Surrogate-model predictions

Compound  Symmetry  System  Theory  Result
α-quartz SiO2  -  complex of the Be interstitial and substitutional Ca on the Si site at nearest-neighbour separation  ML-HSE06  binding energy (attraction positive) for Ca_Si(-2) + Be_i(+2) → Ca_Si–Be_i(0) 4.14 eV
bixbyite In2O3  -  nearest-neighbour configuration of the F interstitial and S substituting for O  surrogate HSE06  binding energy with the Fermi level at mid-gap 1.32 eV
wurtzite GaN  P63mc  vacancy on the Ga sublattice and a vacant Ga site side by side  surrogate HSE06  energy gain upon v_Ga(-1) + v_Ga(0) → v_Ga–v_Ga(-1) 1.04 eV
HfSiO4  I41/amd  Ta_Hf-V_Si complex  ML-HSE06  energy lowering upon pairing, Ta_Hf(+1) + v_Si(-1) → Ta_Hf–v_Si(0) 1.1 eV
wurtzite BeO  P63mc  extra, interstitial H atom beside P on the Be site  ML-estimated HSE06  binding energy with pair and constituents neutral 4.6 eV
zinc-blende GaAs  -  complex of B in place of one Ga atom and a Na interstitial  surrogate HSE06  binding energy with pair and constituents neutral -0.09 eV
4H-SiC  P63mc  Mg on Si's site next to interstitial F  ML-estimated HSE06  complex binding energy, Mg_Si(0) + F_i(+1) → Mg_Si–F_i(+1) 1.86 eV
2H-WS2  P63/mmc  Cl_S-Sn_W complex  surrogate HSE06  binding energy (positive if they attract) (Cl_S(+1) + Sn_W(-1) → Cl_S–Sn_W(0)) 0.92 eV
ferroelectric orthorhombic HfO2  -  As on O's site next to Cu on Hf's site  ML-predicted HSE06  binding energy (positive if they attract) (As_O(0) + Cu_Hf(-2) → As_O–Cu_Hf(-2)) 2.03 eV
zinc-blende BAs  -  Br substituting for As paired with In in place of one B atom  surrogate HSE06  fixed-charge binding energy (q = 0) 0.56 eV
bulk hexagonal BN  -  C on N's site next to Sn on B's site  ML-estimated HSE06  equilibrium binding energy at mid-gap 2.27 eV
monoclinic ZrO2  -  K on Zr's site next to Ti on Zr's site  estimated HSE06  complex binding energy, K_Zr(-1) + Ti_Zr(0) → K_Zr–Ti_Zr(-1) 1.01 eV
CuAu-I ordered InGaAs2  P-4m2  Si substituting for Ga and substitutional Cl on the As site side by side, an ordered alloy  estimated HSE06  pair binding energy (Cl_As(0) + Si_Ga(+1) → Cl_As–Si_Ga(+1)) 0.26 eV
diamond cubic Si  Fd-3m  1NN complex of the Be_i defect with an empty Si lattice site  surrogate HSE06  binding energy of the pair in charge state -1 2.07 eV
sinoite (Si2N2O)  -  V_Si-K_i pair  surrogate HSE06  binding energy of the neutral pair 6.26 eV
HfZrO4  Pc  single Te atom replacing O immediately neighbouring a single Li atom replacing Zr, an ordered alloy  ML-estimated HSE06  fixed-charge binding energy (q = -3) 1.2 eV
rutile SnO2  P42/mnm  Ga replacing a Sn atom next to P replacing a Sn atom  estimated HSE06  binding energy associated with Ga_Sn(0) + P_Sn(+1) → Ga_Sn–P_Sn(+1) 0.54 eV